# Values estimated by a neural network for real and hypothetical materials

Ti3SiC (space group No. 63) by ML-r²SCAN => minimum unscreened ħω_p over polarizations 2.69 eV
Ra4NbSb3O14 (space group No. 2) by ML-r²SCAN => magnetization M 0.000 μB/atom
Ba3Ta6Si4O26 (space group No. 189) by ML-HSE => below-bandgap Fresnel reflectance 0.098
(01-15) Sb2TeS2 surface (space group No. 166), from the bulk band edges by ML-r2SCAN+rVV10 => electron affinity χ 4.23 eV
Ca2In2O5 (space group No. 46), In vacancy defect, at the allowed chemical potentials that minimize its formation energy by ML-r2SCAN with HSE06 band edges (remark: further charges may be stable) => formation energy E_f of the defect with charge +2 for a Fermi level at the top of the valence band 3.02 eV
MgGa2Zn6 (space group Immm) by ML-r²SCAN => max. plasma freq. 8.41 eV
Zr12Mn3Al (space group No. 123) by ML-r²SCAN => lowest Drude plasma frequency 1.99 eV
C8H15TaO2 (space group No. 2) by ML-r2SCAN+rVV10 shifted to the HSE06 gap => long-wavelength index of refraction 1.78